Estimates from a network trained on simulations (not simulated directly):

## melt-quenched amorphous Mn₄₉Nb₁₀Si₁₅B₂₆
ML-r2SCAN meta-GGA results
remark: a learned potential made the glass; the modulus is about 15% above a fully relaxed glass's
Young's modulus of elasticity: 177 GPa